Machine-learning estimates, not calculations

compound & functional & remark & result \\
\hline
F-43m AlAs(111)B with a P63/mmc Re(0001) overlayer & estimated r²SCAN+rVV10 & this method failed a lab check: work of separation & separation work 2.9 J m-2 \\
Fm-3m PbSe(110) with an Imma Zn2SnO4(100) [spinel (110)] overlayer & estimated r²SCAN+rVV10 & - & separation work 1.2 J m-2 \\
Pnma LaScO3(001) with a Pm-3m CsAu(110) overlayer & estimated r²SCAN+rVV10 & - & separation work 0.8 J m-2 \\
Cmcm CrB(010) on I-4 Ni3P(110) & estimated r²SCAN+rVV10 & - & separation work 3.8 J m-2 \\
P21/c MoO2(010) on P-62m Pd2Si(0001) & estimated r²SCAN+rVV10 & - & separation work 1.5 J m-2 \\
Ce(111)/Sc-terminated aluminium diboride-type ScB2(11−21) & estimated r²SCAN+rVV10 & this method has passed no lab check, and failed one on pairs that react & ideal work of separation (W_sep) 2.1 J m-2 \\
C2/m TiO(20-1) on Fm-3m VN(100) & estimated r²SCAN+rVV10 & - & separation work 3.4 J m-2 \\
P21/c Ba2TiO4(10-1) with a Pm-3m HoHg(100) overlayer & estimated r²SCAN+rVV10 & this method failed a lab check: work of separation & separation work 1.8 J m-2 \\
P4/mbm V3B2(201) with a P-3m1 TiTe2(0001) overlayer & estimated r²SCAN+rVV10 & - & separation work 1.5 J m-2 \\
Fm-3m TbAs(100) on C2/m Al2O3(100) & estimated r²SCAN+rVV10 & this method failed a lab check: work of separation & separation work 0.5 J m-2 \\
P63/mmc Hf(0001) on Cmcm Al2TiO5(010) & estimated r²SCAN+rVV10 & this method failed a lab check: work of separation & separation work 2.4 J m-2 \\
F-43m CuI(110) on P42/mnm MgH2(101) & estimated r²SCAN+rVV10 & - & separation work 0.5 J m-2 \\
Im-3m Ta(110) on Pnma BaI2(001) & estimated r²SCAN+rVV10 & this method failed a lab check: work of separation & separation work 0.7 J m-2 \\
P4/mmm FePt(101) with a P-6m2 NbN(10-10) overlayer & estimated r²SCAN+rVV10 & - & separation work 2 J m-2 \\
P-3m1 Ni2In3(10-10) with a P63/mmc Mg(0001) overlayer & estimated r²SCAN+rVV10 & - & separation work 2 J m-2 \\
P42/mnm Bi2MgO6(110) with a P63/mmc RhTe(10-10) overlayer & estimated r²SCAN+rVV10 & this method failed a lab check: work of separation & separation work 1.3 J m-2 \\
P4/mmm CuAu(001) on Pm-3m LaPb3(110) & estimated r²SCAN+rVV10 & - & separation work 2.2 J m-2 \\
Fm-3m Li2Se(111) with a P63/mmc BN(0001) overlayer & estimated r²SCAN+rVV10 & - & separation work 0.3 J m-2 \\
I-42d AgGaSe2(103) with an I41md NbP(001) overlayer & estimated r²SCAN+rVV10 & this method failed a lab check: work of separation & separation work 2.6 J m-2 \\
Cmcm ZrSi2(001) with a Fm-3m LaH2(111) overlayer & estimated r²SCAN+rVV10 & - & separation work 1.9 J m-2 \\
P-6m2 NbN(10-10) on R-3m PtTe(0001) & estimated r²SCAN+rVV10 & - & separation work 0.5 J m-2 \\
Au(001)/spinel-type MgAl2O4(001) & estimated r²SCAN+rVV10 & this method failed a lab check: a work of adhesion's change between two substrates & ideal work of separation (W_sep) 0.7 J m-2 \\
P42/mnm CrO2(100) with a Pa-3 CoS2(100) overlayer & estimated r²SCAN+rVV10 & - & separation work 0.5 J m-2 \\
Pmn21 TaIrTe4(001) on P-3m1 Ti2O(10-10) & estimated r²SCAN+rVV10 & - & separation work 1.8 J m-2 \\
Pm-3m LaCd(111) on R-3m NaHF2(11-20) & estimated r²SCAN+rVV10 & this method failed a lab check: work of separation & separation work 0.6 J m-2 \\
I4/mmm NbGa3(101) on P63/mmc Re(10-11) & estimated r²SCAN+rVV10 & - & separation work 4.4 J m-2 \\
P6/mmm CoSn(0001) on P63/mmc Na3Sb(0001) & estimated r²SCAN+rVV10 & this method failed a lab check: work of separation & separation work 1.1 J m-2 \\
P-3m1 Sm2O2S(01-11) on Pnma MoO3(100) & estimated r²SCAN+rVV10 & - & separation work 0.8 J m-2 \\
Fm-3m KCl(110) with a P4/nmm BaHBr(001) overlayer & estimated r²SCAN+rVV10 & - & separation work 0.2 J m-2 \\
Pm-3n Mo3Ga(111) with a P63/mmc Ti(10-11) overlayer & estimated r²SCAN+rVV10 & - & separation work 5 J m-2 \\
Imma Zn2SnO4(010) [spinel (110)] with a C2/m BaBiO3(10-1) overlayer & estimated r²SCAN+rVV10 & - & separation work 1.6 J m-2 \\
P-6m2 ZrTe(11-20) with a P-62m Pd2Si(0001) overlayer & estimated r²SCAN+rVV10 & - & separation work 2.2 J m-2 \\